Compound & Symmetry & Method & Result \\
\hline
WIr2YB & P-4m2 & ML-r2SCAN meta-GGA & ρ$_{0λ}$ along the best axis 17.0 ×10⁻¹⁶ Ω m² \\
CaCd$_2$P$_2$ & #164 & ML-r2SCAN meta-GGA & ⟨ħω_LO⟩ 36.0 meV \\